{"compound": "Sb5Se6", "space_group": "C2/m", "method": "ML-DFT-r2SCAN", "predicted E_gap [eV]": 0.00}
{"compound": "trigonal Ba3GeO5", "space_group": "No. 152", "method": "ML-DFT-r2SCAN", "predicted E_gap [eV]": 3.57}
{"compound": "monoclinic Nb5Ni6Bi6", "space_group": "No. 8", "method": "ML-DFT-r2SCAN", "predicted E_gap [eV]": 0.00}
{"compound": "hexagonal BeSe (beryllium selenide)", "space_group": "No. 186", "method": "ML-r²SCAN+rVV10", "predicted E_gap [eV]": 3.59}
{"compound": "Cd5Cr2O8", "space_group": "Immm", "method": "ML-r²SCAN+U", "predicted E_gap [eV]": 0.44}
{"compound": "tetragonal Ca2La3Mg27Ni4", "space_group": "No. 123", "method": "ML-DFT-r2SCAN", "predicted E_gap [eV]": 0.00}
{"compound": "rhombohedral RhAl4Ge", "space_group": "No. 148", "method": "ML-DFT-r2SCAN", "predicted E_gap [eV]": 0.00}
{"compound": "tetragonal MgTi10Al6Zn4Ir5", "space_group": "No. 123", "method": "ML-DFT-r2SCAN", "predicted E_gap [eV]": 0.00}